Rough figures, taken from calculations and perturbed at random

formula & case & theory & remark & location of ε(+6/+4) above the valence band edge [eV] \\
\hline
monoclinic HfO2 & S on O's site next to a vacancy of O & approximate HSE06 & S_O–v_O(+6) is lower with its parts further apart; S_O–v_O(+6) has rearranged away from the named sites; S_O–v_O(+6) may not be converged; the host may rearrange around S_O–v_O(+6); a level of S_O–v_O may be missing & 0.87 \\